- tetragonal Zr4NiGe (P4/mcc): ML-DFT (r2SCAN) bulk modulus 123 GPa
- tetragonal Mg3Mo2WN6 (P4/mmm): ML-r2SCAN+rVV10 reflectance at 633 nm 43.6 %